The following values are all machine-learning estimates of the named functional's results, rather than calculations or measurements. Some random noise has been added.

Next is the Mg_Y-Ruᵢ associate in cubic yttrium sesquioxide (Ia3̄), where ML-predicted DFT-HSE06 puts the binding energy Eb (> 0 is attractive) for neutral pair from neutral constituents at about 5.0 eV.
The short answer is that the ML-predicted DFT-r2SCAN energy of segregation (dopant at the optimal interface site minus dopant in the semiconductor) for B on a host lattice site at the interface of Ti3Cu4 (relaxed from COD 1525233) on Si(001) (remark: an idealized interface) is -1.5 eV.
For interstitial Ni next to interstitial Pd in HfSiO4 (I41/amd), the binding energy of the complex (neutral defects, positive = bound) at the ML-predicted DFT-HSE06 level of theory is 1.5 eV.
ML-predicted DFT-r2SCAN dopant segregation energy for Be on a host lattice site at the interface of Ge(001) with an overlayer of Ag (remark: an idealized interface): -0.55 eV.
In the case of an interstitial Nb atom at the interface between IrGa (relaxed from COD 1523837) and Si(111) (remark: an idealized interface), the interface segregation energy (lowest-energy interface site minus semiconductor bulk site) from ML-predicted DFT-r2SCAN is about -2.5 eV.
Method: ML-predicted DFT-r2SCAN; property: segregation energy (minimum dopant energy over interface sites minus its energy within the semiconductor); structure: interstitial Ti where VRh3 meets Si(111) (remark: an idealized interface); value: -2.5 eV.
Property: trapping energy (energy released when the neutral cluster binds one more neutral interstitial); system: the complex formed when the Mn_i defect joins a vacancy decorated with one B on adjacent substitutional sites in diamond-cubic Ge (Fd-3m, #227); ML-predicted DFT-HSE06 value: about 3.9 eV.
Estimated work of separation (relaxed, with the impurity staying on whichever surface gives the lower energy) for Ir(111) on Pd2Si(0001) with 11.1 atoms of N per square nanometre between them (remark: not checked against measurements) (ML-predicted DFT-r2SCAN): 1.0 J/m^2.
Evaluating the work of separation (relaxed, with the impurity staying on whichever surface gives the lower energy) for the Pd(001)/MoC(10-10) junction incorporating 1.00 ML of C (remark: this method has passed no lab check, and failed one on pairs that react) with ML-predicted r²SCAN+rVV10 gives about 3.5 J/m^2.
Our ML-predicted r²SCAN+rVV10 estimate of the relaxed interfacial work of separation for the Nb(110)-on-tetragonal zirconia-structured ZrO2(101) interface carrying N at a coverage of 0.22 ML (remark: this method failed a lab check: a work of adhesion's change between two substrates) is about 2.1 J/m^2.
ML-predicted DFT-HSE06 puts the binding energy (positive if they attract) (between neutral defects) for Bi on Zn's site next to Co on Zn's site in zinc-blende ZnS (F-43m) at about 1.66 eV.
We consider the Au(111)/Sc2O3(110) interface with H at a coverage of 1/4 ML (remark: this method failed a lab check: a work of adhesion's change between two substrates), for which the ML-predicted r²SCAN+rVV10 interfacial work of separation (both surfaces relaxed, impurity retained by the one that binds it more strongly) is 1.0 J/m^2.
If ML-predicted DFT-HSE06 is used for the complex formed when Pt at an interstitial site joins the Mg4V cluster in silicon, the resulting interstitial detachment energy (cost of moving the added interstitial far from the cluster, all species neutral) is 2.84 eV.
Estimated relaxed work of separation for the Co(0001)-on-β-gallia-structured Ga2O3(100) interface carrying 5.7 atoms of N per square nanometre (remark: this method failed a lab check: a work of adhesion's change between two substrates) (ML-predicted r²SCAN+rVV10): 0.5 J/m^2.
Property: work of separation (relaxed separated slabs minus the joined interface, per unit area, with the impurity on its preferred side); system: the Sb(0001)/LaPO4(010) interface after the addition of 2.3 atoms of Cr per square nanometre (remark: this method failed a lab check: a work of adhesion's change between two substrates); ML-predicted r²SCAN+rVV10 value: 0.3 J/m^2.
In the case of Ga on a host lattice site at the interface of Si(111) with an overlayer of YIn (remark: an idealized interface), the segregation energy (negative when the best interface site is more stable than a site inside the semiconductor) from ML-predicted DFT-r2SCAN is -1.5 eV.
For the (Pt<sub>Si</sub> + W<sub>Si</sub>) complex in zinc-blende SiGe (No. 216, atomically ordered alloy), the ML-predicted DFT-HSE06 association energy (neutral pair from neutral constituents, energy cost of separating the pair) is 0.92 eV.
With exchange and correlation described by ML-predicted DFT-HSE06, the total binding energy (energy released on assembling the neutral cluster from isolated neutral defects) for a vacant site bordered by two In and one Te in substitutional positions in Si-I is 6.3 eV.
